# ML estimates for known or invented materials (not simulated directly)

ML-r2SCAN gives a dilute La solute in Rh (Fm-3m) a dissolution energy from the elemental solute of 0.44 eV.
ML-r2SCAN predicts that Cu at infinite dilution in Ta (tantalum metal) (P6_3/mmc, #194) has a dissolution energy from the elemental solute of 0.57 eV.